# Properties predicted by machine learning (not calculations)

We ran ML-r2SCAN+rVV10 with HSE06 band edges on Cu(111) on SiO2(111) (α-cristobalite structure) and found that its Schottky barrier height for electrons is 4.81 eV.
We ran ML-r2SCAN+rVV10 with HSE06 band edges on wurtzite-structured BeO (11−20) with a Cr (110) overlayer and found that its Schottky barrier height for electrons is 4.85 eV.
When W(110) on Al-ended LiAlO2(101) (γ-LiAlO2 structure) is calculated with ML-r2SCAN+rVV10 with HSE06 band edges, the Schottky barrier height for electrons is 2.88 eV.
We ran ML-r2SCAN+rVV10 with HSE06 band edges on Sn(100) on AlPO4(10−12) (berlinite structure) and found that its Schottky barrier height for electrons is 2.65 eV.
When wurtzite-structured ZnO (10−10) with a RuAl (110) overlayer is calculated with ML-r2SCAN+rVV10 with HSE06 band edges, the Schottky barrier height for electrons is -0.01 eV.
We ran ML-r2SCAN+rVV10 with HSE06 band edges on X1 oxyorthosilicate-structured La2SiO5 (100) with a Cd (0001) overlayer and found that its Schottky barrier height for electrons is 2.55 eV.
When SiC (10−10) (4H type) with a Fe (110) overlayer is calculated with ML-r2SCAN+rVV10 with HSE06 band edges, the Schottky barrier height for electrons is 1.52 eV.
We ran ML-r2SCAN+rVV10 with HSE06 band edges on Au(001) on Si-ended La2SiO5(010) (X1 oxyorthosilicate structure) and found that its Schottky barrier height for electrons is 3.03 eV.